# Predictions of a model fitted to DFT for real and hypothetical materials

We ran ML-DFT-r2SCAN on melt-quenched amorphous zirconium-tellurium-sulfur (31 at.% Zr, 56 at.% Te and 13 at.% S) (remark: a learned potential made the glass) and found that its static dielectric constant is 23. We ran ML-DFT-r2SCAN on amorphous B74Ni26 oxynitride with 20% N (remark: a learned potential made the glass) and found that its static dielectric constant is 5.6. When melt-quenched amorphous niobium-nitrogen-hydrogen (62 at.% Nb, 34 at.% N and 4 at.% H, 2.427 g/cc) is calculated with ML-DFT-r2SCAN (remark: a learned potential made the glass), the static dielectric constant is 17. We ran ML-DFT-r2SCAN on amorphous Si65Ir35 oxynitride with 39% N (remark: a learned potential made the glass) and found that its static dielectric constant is 9. We ran ML-DFT-r2SCAN on amorphous Al63Si37 oxynitride with 6% N (remark: a learned potential made the glass) and found that its static dielectric constant is 6.9. We ran ML-DFT-r2SCAN on melt-quenched amorphous (Ti0.68Si0.32)O2 (remark: a learned potential made the glass) and found that its static dielectric constant is 15. We ran ML-DFT-r2SCAN on amorphous Si80B13Zr7 oxynitride with 37% N (remark: a learned potential made the glass) and found that its static dielectric constant is 6.0. When amorphous Ni52In35Zr13 oxide is calculated with ML-DFT-r2SCAN (remark: a learned potential made the glass), the static dielectric constant is 16.